PbHfO3/SrSn0.25Zr0.75O3 heterojunction on PbZr0.25Ti0.75O3(001); an ML model of a dielectric-dependent hybrid + SOC (remark: this method failed a lab check); ΔEv (first layer relative to the second layer): 1.36 eV
PbTi0.75Zr0.25O3/Ba0.5Sr0.5Hf0.25Ti0.75O3 heterojunction on SrTiO3(001); an ML model of a dielectric-dependent hybrid + SOC (remark: this method failed a lab check); ΔEv (first layer relative to the second layer): 1.04 eV
BaTi0.5Ge0.5O3/Ba0.5Sr0.5HfO3 on YLuO3(001); an ML model of a dielectric-dependent hybrid + SOC (remark: this method failed a lab check); ΔEv (first layer relative to the second layer): 0.60 eV
Sr0.5Pb0.5Hf0.5Ge0.5O3/PbSn0.25Zr0.75O3 heterojunction on SrTiO3(001); an ML model of a dielectric-dependent hybrid + SOC (remark: this method failed a lab check); ΔEv (first layer relative to the second layer): 0.01 eV
Ag0.5K0.5NbO3/KSb0.75Ta0.25O3 heterojunction on SrTiO3(001); an ML model of a dielectric-dependent hybrid + SOC (remark: this method failed a lab check); ΔEv (first layer relative to the second layer): 1.09 eV
Pb0.5Ba0.5HfO3/NaSb0.5Ta0.5O3 heterojunction on LaAl0.25Sc0.75O3(001); an ML model of a dielectric-dependent hybrid + SOC (remark: this method failed a lab check); ΔEv (first layer relative to the second layer): 1.02 eV
β-Al1.5In0.5O3/β-In0.25Ga1.75O3 on β-Ga2O3(001); an ML model of a dielectric-dependent hybrid + SOC (remark: this method failed a lab check); ΔEv (first layer relative to the second layer): -0.28 eV
SrHfO3/PbZrO3 heterojunction on LaScO3(001); an ML model of a dielectric-dependent hybrid + SOC (remark: this method failed a lab check); ΔEv (first layer relative to the second layer): -1.30 eV